Estimates, from a fitted model

Each compound, then its ML-estimated ionization potential [eV]
Si₂AuSeCl₃F₆ is 8.1
ZrS₁.₄Se₀.₆ is 6.6
C0.85O0.15 is 5.8
Zn₂.₉₉Be₀.₀₁As₂ is 5.1
Zn₁.₄O₀.₆N₂ is 6.5
BaAsSe3 is 5.5
CoTeS₃ is 5.5
AgSbOs₂Se₂S₄ is 5.4
Cu₁.₉₃Li₀.₀₇SnS₃ is 5.5
Sc₀.₃Ga₀.₇N is 5.8
BiSe₂ is 5.2